Values estimated by a neural network for known or invented materials.

According to ML-DFT-r2SCAN, the Mn-Rh-Bi compound MnRh3Bi8 (P2/m, No. 10) has a ρ(300 K) of 42.7 μΩ-cm.
According to ML-DFT-r2SCAN, Ba2Ga2C3 (barium gallium carbide) (P-3m1, No. 164) has a ρ(300 K) of 41.8 μΩ-cm.
At the ML-DFT-r2SCAN level, Hf5ZnInGa2C (P-6m2) shows a ρ(300 K) of 44.9 μΩ-cm.
At the ML-DFT-PBEsol level, Hf2Sc12N11 (P4/mmm) shows a ρ(300 K) of 21.1 μΩ-cm.
According to ML-PBEsol + spin-orbit coupling, Ag11 S6 Se1 Tl6 (Pmmm, No. 47) has a ρ(300 K) of 77 μΩ-cm.
At the ML-DFT-r2SCAN level, the Li-Mn-Ni-Au compound LiMn2Ni7Au5 (Fm-3m, No. 225) shows a ρ(300 K) of 9.1 μΩ-cm.
At the ML-PBEsol + spin-orbit coupling level, the Th-Al compound ThAl (Fm-3m, No. 225) shows a ρ(300 K) of 35.8 μΩ-cm.
According to ML-DFT-r2SCAN, CaAuAl (Pnma) has a ρ(300 K) of 21.9 μΩ-cm.
According to ML-DFT-r2SCAN, Ta3AuN (tantalum gold nitride) (Cmcm, No. 63) has a ρ(300 K) of 60 μΩ-cm.
At the ML-DFT-r2SCAN level, the La-Ir-Sn compound LaIr2Sn2 (P4/nmm, No. 129) shows a ρ(300 K) of 57 μΩ-cm.
According to ML-DFT-r2SCAN, Ta9Nb6Te3O2 (C2/m) has a ρ(300 K) of 97 μΩ-cm.
According to ML-DFT-r2SCAN, C2 Si1 V3 (P63/mmc, No. 194) has a ρ(300 K) of 36.2 μΩ-cm.
According to ML-DFT-PBEsol, C1 N3 Nb2 Zr2 (P4mm, No. 99) has a ρ(300 K) of 23.1 μΩ-cm.
At the ML-PBEsol + spin-orbit coupling level, SrPtSb (P-6m2) shows a ρ(300 K) of 28.9 μΩ-cm.
At the ML-DFT-PBEsol level, the Ni-Mn compound Ni5Mn (P-62m, No. 189) shows a ρ(300 K) of 5.8 μΩ-cm.
At the ML-PBEsol + spin-orbit coupling level, TiTa3Mn4 (P4/mmm) shows a ρ(300 K) of 11.6 μΩ-cm.
At the ML-DFT-r2SCAN level, LaC (Pm) shows a ρ(300 K) of 104 μΩ-cm.
At the ML-DFT-r2SCAN level, the Sr-Rh-Bi compound SrRhBi3 (R-3c, No. 167) shows a ρ(300 K) of 84 μΩ-cm.
According to ML-DFT-r2SCAN, ZnTi5N6 (C2/m) has a ρ(300 K) of 43.2 μΩ-cm.
According to ML-DFT-r2SCAN, Nb18Zn5In3Ru2W12 (Cmmm) has a ρ(300 K) of 46.0 μΩ-cm.
According to ML-DFT-r2SCAN, Sr10Ca10Ge11 (strontium calcium germanide) (Amm2, No. 38) has a ρ(300 K) of 196 μΩ-cm.
According to ML-DFT-PBEsol, Nb2GeN (P63/mmc) has a ρ(300 K) of 25.6 μΩ-cm.
At the ML-DFT-PBEsol level, the Zr-Au-In compound Zr6AuIn (Pm-3, No. 200) shows a ρ(300 K) of 52 μΩ-cm.
According to ML-DFT-r2SCAN, Ti3BiC2 (P63/mmc) has a ρ(300 K) of 20.0 μΩ-cm.